# Surrogate-model predictions for real and hypothetical materials

With ML-r2SCAN+rVV10 with HSE06 band edges, we obtain for Pm-3m KMgF3(100) on R-3m CuInO2(01-12) a conduction band offset of KMgF3 with respect to CuInO2 of 3.68 eV.
With ML-r2SCAN and r2SCAN+rVV10, we obtain for Cd3Be12Ba4Te21 (P21/c, monoclinic) a clamped-ion polarisability of 85 Å³ per formula unit.
With ML-r²SCAN, we obtain for WZnCa2O6 (P-1, triclinic) (at a temperature of 300 K) a median speed of heat-carrying phonons of 2.93 km s⁻¹.
Calculations on the SrS(100)/GaAs(111)B interface, fit 3 with ML-r2SCAN+rVV10 with HSE06 band edges yield a conduction band offset of SrS with respect to GaAs of 0.25 eV.
Calculations on CuSbF5 (P-1) with ML-r2SCAN+U yield a highest zone-centre LO frequency of 611 cm^-1.
With ML-r2SCAN+rVV10 and r2SCAN, we obtain for Po2SO7 (Pmn21, orthorhombic) a maximum shear piezoelectric coefficient d of 31.2 pC/N.
Calculations on Sc4Er3LaO12 (Pm, monoclinic) (at a temperature of 300 K) with ML-r²SCAN yield a median free path ℓ of the phonons that carry heat of 34.9 nm.
With ML-r2SCAN+U, we obtain for Mg3Ni3PdO8 (R-3m) a volume scaling exponent of the magnetic moment of 0.04.
With ML-r²SCAN, we obtain for In2LaBa4 (R-3m, rhombohedral) (remark: probably metallic, and in good metals electrons carry most of the heat) a κ_L,min of 0.236 W/(m·K).
With ML-HSE06 + SOC, we obtain for In0.75Al0.25As/In0.875Al0.125As0.4375P0.5625 on In0.46Al0.54As(001) a predicted band gap of In0.875Al0.125As0.4375P0.5625 of 1.17 eV.
Calculations on Co9Sc2Sr (P312, trigonal) with ML-r²SCAN yield a real part of the dielectric constant at a wavelength of 633 nm of -5.8.
With ML-r²SCAN, we obtain for RuLa2IC (P4/mmm, tetragonal) a θ_Debye of 249 K.
Calculations on HfPd2Zn (P4/mmm) with ML-r²SCAN yield an Im ε_inter at ħω = 2 eV of 11.5.
Calculations on a Pt(001) coating on Ta-ended TaN(10−11) (tungsten carbide structure) with ML-r2SCAN+rVV10 yield an equilibrium interfacial distance d_0 of 2.02 Å.
Calculations on Mg2Ca2BaTe5 (I4/mmm, tetragonal) with ML-r2SCAN+rVV10 yield a vibrational free energy at 298 K of -51 meV atom⁻¹.
Calculations on ClFe5 (Cmmm, orthorhombic) with ML-r²SCAN yield a D_calc of 6.53 g/cm3.
With ML-HSE, we obtain for Rb5(PO4)Te (P4/nmm) a n of 1.69.
With ML-r2SCAN + SOC, we obtain for Tl4RbH5 (Immm) a linear spin-splitting coefficient for holes of 0.0000 eV Å.
With ML-r²SCAN, we obtain for BaLa2 (P4/nmm) an ε″(633 nm) of 16.4.
Calculations on Co2Zn3Sc3Mg5 (R-3m, rhombohedral) with ML-r²SCAN yield a transport spin polarization P_t of 27 %.
Calculations on Al3CuRhCoZr3 (P-6, hexagonal) with ML-r²SCAN yield a K/G of 1.93.
With ML-r²SCAN, we obtain for Ti32C3 (P2/m, monoclinic) a g(E_F) of 0.83 per eV per atom.
With ML-r²SCAN, we obtain for TmSc2Ga2SiRh15 (Cmmm) an Im ε_inter at ħω = 2 eV of 24.5.
With ML-r²SCAN, we obtain for ordered Hg0.5Cd0.5S (Pna21, orthorhombic) a maximum longitudinal piezoelectric voltage coefficient of 102 mV m/N.